crystal & space group & method & result \\
\hline
BaZnTlAl$_{2}$ & No. 107 & ML-DFT (r2SCAN) & R at the reflectance dip 54.7 % \\
AlSi2AsTe6 & R3 & ML-r2SCAN+rVV10 and r2SCAN & hydrostatic piezoelectric strain coefficient (magnitude) 3.73 pC/N \\